Approximate values from a learned model for known or invented materials (not calculations):

With ML-r2SCAN, we obtain for As as a dilute alloying solute in Fe in No. 194 a heat of solution from its element of -0.01 eV.

With ML-r2SCAN+U, we obtain for Mg3W3O8 in C2/m (remark: without LO-TO splitting) a highest zone-center phonon frequency of 698 cm⁻¹.

With ML-r2SCAN+rVV10, we obtain for the Al₂Te₂IBr (0 1 0) surface in No. 8 (from the bulk band edges) an ionization potential of 6.14 eV.

Calculations on a Ga₀.₃₁₂₅Al₀.₆₈₇₅Sb/GaSb₀.₉₃₇₅P₀.₀₆₂₅ heterostructure, strained to ZnTe (001) with ML-HSE06+SOC (remark: this method failed a lab check) yield an electron barrier from the first layer into the second of -0.43 eV.

With an ML model of a dielectric-dependent hybrid+SOC, we obtain for NaTaO3/PbGeO3 on CaTiO3(001) (remark: this method failed a lab check) a hole barrier from the first layer into the second of -1.34 eV.

Calculations on Pt₃OsSn₂O₁₂ in No. 6 with ML-r2SCAN yield a hole mass of 2.54 m_e.

Calculations on Gd on Ca's site in Ca3Al2As4 in C2/c (in the growth that favours it most) with ML-r2SCAN with HSE06 band edges (remark: further charges may be stable) yield a formation energy with Fermi level in mid gap of 0.53 eV.

With ML-r2SCAN+rVV10 with HSE06 band edges, we obtain for orthorhombic BiVO₄(010) with a palmierite-type Ba₃P₂O₈(0001) overlayer a valence offset (film less substrate) of 1.56 eV.